Machine-learning estimates, not calculations

ML-predicted r2SCAN gives scandium hopping via vacancies in SiC (space group P63mc) (4H, on C's site, paired with a vacancy of C, charge +3) an activation energy for migration of 4.97 eV.
ML-estimated r2SCAN gives Ti in interstitial configuration with charge +4 in zinc-blende ZnTe a kinetic barrier to long-range diffusion of 1.42 eV.
ML-HSE06 predicts that the Si_O-Ta_Ga pair in β-Ga2O3 has a binding energy (attraction positive) for Si_O(0) + Ta_Ga(+1) → Si_O–Ta_Ga(+1) of 1.01 eV.
ML-HSE06 gives Ag on Al's site next to Ba on Al's site in rhombohedral LaAlO3 an energy lowering upon pairing, Ag_Al(-2) + Ba_Al(-1) → Ag_Al–Ba_Al(-3) of -0.09 eV.
estimated r2SCAN gives diffusing Ge interstitials in the +4 charge state in rutile SnO2 a migration enthalpy of 0.53 eV.
ML-HSE06 gives O substituting for S in the first coordination shell of Mg at a site normally held by Mo in 2H-MoS2 (space group P63/mmc) (remark: shallow levels aren't counted) a ε(-1/-2) − E_V of 0.63 eV.
ML-HSE06 gives a single Y atom replacing Si paired with an extra Co atom between lattice sites at nearest-neighbour distance in diamond cubic Si (space group Fd-3m) a binding energy (positive if they attract) (between neutral defects) of 1.46 eV.
ML-HSE06 gives a complex of substitutional Ba on the Si sublattice and a Fe interstitial in β-Si3N4 (space group P63/m) a binding energy of the neutral pair of 3.56 eV.
surrogate HSE06 predicts that the nearest-neighbour configuration of a single Cr interstitial and substitutional N on the O site in monoclinic HfO2 (remark: shallow levels aren't counted) has a transition level above valence band (+1/0) of 3.43 eV.
surrogate HSE06 predicts that Sc on the Si sublattice in the first coordination shell of interstitial Li in zircon, ZrSiO4 (remark: shallow levels aren't counted) has a +1/0 level relative to the VBM of 0.45 eV.
ML-predicted HSE06 predicts that the Te_O-V_Zr complex in monoclinic ZrO2 has a stabilization energy of the pair in Te_O(+4) + v_Zr(0) → Te_O–v_Zr(+4) of 7.03 eV.
ML-predicted r2SCAN predicts that Mo on the C site paired with a C vacancy in rock-salt TaC has a migration enthalpy of 4.2 eV.